# Surrogate-model predictions

When O16Po7Ta(001) surface in P1 is calculated with ML-r2SCAN meta-GGA, the surface energy per unit area is 0.48 J/m².
We ran ML-r2SCAN+rVV10 on a dilute Nb impurity in antimony in R-3m and found that its dissolution energy from the elemental solute is 1.64 eV.
We ran ML-HSE06+SOC on Si0.03125Ge0.875Sn0.09375/Ge0.875Sn0.125 on GaAs(001) (remark: this method failed a lab check) and found that its ΔEc (Ge0.875Sn0.125 relative to Si0.03125Ge0.875Sn0.09375) is -0.06 eV.
When P-3m1 CaO2H2(0001) on Fm-3m K2SiF6(111) is calculated with ML-r2SCAN+rVV10 with HSE06 band edges, the ΔEv (CaO2H2 relative to K2SiF6) is 3.41 eV.
When Rh3Ta13(01-12) surface in R-3m is calculated with ML-r2SCAN meta-GGA, the surface energy per unit area is 2.94 J/m².
When amorphous Zr60Zn26Fe11P3 is calculated with ML-r2SCAN meta-GGA (remark: a learned potential made the glass), the density ρ is 6.84 g/cc.
We ran ML-r2SCAN+rVV10 on the TlSbTe2 (0001)/Be (10-10) interface, coincidence cell 4 (remark: this method failed a lab check) and found that its work of separation is 0.71 J/m².
When amorphous Ga41Si26Se33 is calculated with ML-r2SCAN+rVV10 (remark: a learned potential made the glass), the density ρ is 4.45 g/cc.
We ran ML-r2SCAN meta-GGA on Mn3Sc2Sn2 in R3m and found that its ħω_p is 1.75 eV.
When Ag (110) on AgCd2GaS4 (100) is calculated with ML-r2SCAN+rVV10 with HSE06 band edges (remark: this method failed a lab check), the Ec − EF at the interface is 0.76 eV.
We ran ML-HSE06+SOC on the In0.6875Ga0.3125As0.5P0.5/InxGa1−xP (x = 0.5) interface on a (001) GaAs substrate (remark: this method failed a lab check) and found that its ΔEc (In0.5Ga0.5P relative to In0.6875Ga0.3125As0.5P0.5) is 0.44 eV.
We ran ML-r2SCAN meta-GGA on silicon lanthanum oxynitride glass (Si0.54La0.46O1.64N0.086) (remark: a learned potential made the glass) and found that its predicted Eg including tail states is 4.07 eV.
We ran ML-r2SCAN+rVV10 on V(110) on Pt2Si(101) (ThH2 structure) (remark: this method failed a lab check) and found that its work of separation is 4.20 J/m².
When C11CoMg6N in I4/mcm is calculated with ML-r2SCAN meta-GGA, the E_f is 0.04 eV/atom.
We ran ML-r2SCAN meta-GGA on AsPV in P31m and found that its E_f is -0.53 eV/atom.
We ran ML-r2SCAN+rVV10 on Fm-3m Pt(110) on Fm-3m Ir2P(110) (remark: this method failed a lab check) and found that its work of separation is 4.37 J/m².